Properties predicted by machine learning (not calculations)

Q: What does ML-DFT (r2SCAN) give for K3Sc(TaO4)2 (P-3m1, No. 164)?
A: The effective mass of a hole (m*h) is 3.6 m₀.

Task: estimate the ML-r2SCAN+U, averaged at 300 K result for lithium iron chromium oxide (Li2FeCrO4) (Imma, No. 74).
Answer: average hole effective mass 2.71 m₀

Q: What does ML-DFT (r2SCAN) give for silver bismuth fluoride (Ag5Bi2F12) (C2/m, No. 12)?
A: The effective mass of a hole (m*h) is 7.7 m₀.

Task: estimate the ML-DFT (r2SCAN) result for ordered Cs0.75Na2.25BO3 (Cm, No. 8).
Answer: effective mass of a hole (m*h) 12.8 m₀

Task: estimate the ML-DFT (r2SCAN) result for Cs2UWN6O21 (I-4m2, No. 119).
Answer: effective mass of a hole (m*h) 40 m₀

Task: estimate the ML-DFT (r2SCAN) result for Sr4Ca6Zr5Ge2Pb3O30 (P21/c, No. 14).
Answer: effective mass of a hole (m*h) 3.5 m₀

Task: estimate the ML-DFT (r2SCAN) result for sodium yttrium scandium sulfide (Na3YSc2S6) (C2/m, No. 12).
Answer: effective mass of a hole (m*h) 0.85 m₀

Task: estimate the ML-r2SCAN+rVV10 result for La2SnTe4 (C2/m).
Answer: effective mass of a hole (m*h) 0.63 m₀

Task: estimate the ML-DFT (r2SCAN) result for Ba2Sn(OH)8 (P21/c).
Answer: effective mass of a hole (m*h) 13.1 m₀

Task: estimate the ML-r2SCAN+rVV10 result for Tl2SiSeS2 (P-1).
Answer: effective mass of a hole (m*h) 0.97 m₀

Q: What does ML-DFT (r2SCAN) give for barium gadolinium tantalum oxide (Ba2GdTaO6) (P21/c, No. 14)?
A: The effective mass of a hole (m*h) is 3.9 m₀.

Task: estimate the ML-r2SCAN+rVV10 result for CsCdBr3 (Pm-3m).
Answer: effective mass of a hole (m*h) 0.92 m₀

Q: What does ML-r2SCAN+rVV10 give for HgGe2S2 (R-3m)?
A: The effective mass of a hole (m*h) is 0.40 m₀.

Q: What does ML-DFT (r2SCAN) give for Ga3O3(AsO4) (R3m)?
A: The effective mass of a hole (m*h) is 4.5 m₀.

Q: What does ML-r2SCAN+rVV10 give for Sr3CeGaH3Se3Br4 (C2/c, No. 15)?
A: The effective mass of a hole (m*h) is 3.5 m₀.

Q: What does ML-r2SCAN+rVV10 give for C26H22Br2N2O2 (P-1, No. 2)?
A: The effective mass of a hole (m*h) is 7.3 m₀.

Task: estimate the ML-r2SCAN+U result for Ca8Mn7Ga16PdO48 (R3).
Answer: effective mass of a hole (m*h) 11.8 m₀

Task: estimate the ML-r2SCAN+rVV10 result for HgP12N6H8Cl2 (P-1, No. 2).
Answer: effective mass of a hole (m*h) 3.04 m₀

Q: What does ML-DFT (r2SCAN) give for Ac3CoHg3O8 (P-1)?
A: The effective mass of a hole (m*h) is 2.51 m₀.

Task: estimate the ML-r2SCAN+rVV10 result for Cs8Sb2S (Immm, No. 71).
Answer: effective mass of a hole (m*h) 1.56 m₀

Q: What does ML-r2SCAN+U give for manganese cadmium tin oxide (MnCd2SnO6) (C2/c, No. 15)?
A: The effective mass of a hole (m*h) is 4.1 m₀.

Q: What does ML-r2SCAN+rVV10 give for Na3Ce3I3Cl8F4 (P-1, No. 2)?
A: The effective mass of a hole (m*h) is 3.23 m₀.

Q: What does ML-r2SCAN+U give for SrInTi(PO4)3 (R3c, No. 161)?
A: The effective mass of a hole (m*h) is 3.23 m₀.

Q: What does ML-r2SCAN+rVV10 give for RaMg2SnPd2S6 (Pmc21, No. 26)?
A: The effective mass of a hole (m*h) is 1.91 m₀.